Neural-network predictions (not simulated directly).

Sr2Ca3O4Cl2 (I4/mmm) | ML-r2SCAN shifted to the HSE06 gap | long-wavelength limit of the optical refractive index n∞: 1.8
Sr3LaAlCu3 (Pmm2) | ML-DFT-r2SCAN | interband contribution to ε2 at 2 eV: 11